Crystal; Symmetry; Method; ε″ (interband, 1.25 eV)
In3Se; Imm2; ML-r2SCAN+rVV10; 25